Machine-learning estimates, not calculations

A F_O substitution paired with molybdenum substituting for hafnium in monoclinic HfO2 (P21/c) was studied in ML-predicted HSE06 (remark: shallow levels aren't counted), where its (+3/+2) level measured from the valence band maximum equals 2.28 eV.
A nearest-neighbor pair of interstitial iron and a Cl_i interstitial in silicon was studied in ML-HSE06 (remark: shallow levels aren't counted), where its transition level above valence band (+2/+1) equals 0.14 eV.
Within estimated HSE06, the Cl_Si-K_i complex in 4H-SiC (remark: shallow levels aren't counted) is found to have a position of the +2/+1 level above the VBM of 1.51 eV.
Te interstitial carrying total charge +2 in α-Al2O3 was studied in ML-estimated r2SCAN, where its rate-limiting migration barrier equals 2.37 eV.